Estimates, from a fitted model

For each compound: ML-estimated band gap [electron volts]; ML-estimated electronic permittivity; ML-estimated Debye temperature θ_D [K]; ML-estimated thermal conductivity [W/(m K)]; ML-estimated modulus of elasticity [GPa]
Ca2Sb2Se3O2: 1.43 12.0 223 1.3 53
SiV1.98P0.02O7: 2.61 3.91 492 3.8 90
Gd6Ho4O15: 5.39 3.88 379 3.5 170
Dy0.3Ho0.7MoSe4Cl: 1.27 7.2 183 1.0 40
Cs2ZnO2: 3.82 3.27 180 1.1 35
Ca4 Na2 O22 Si1 Ta6: 4.28 3.88 444 1.4 170
Na2CoN4O12: 3.32 2.54 307 1.7 31
H9 Na2 Re1: 5.43 3.02 330 2.4 32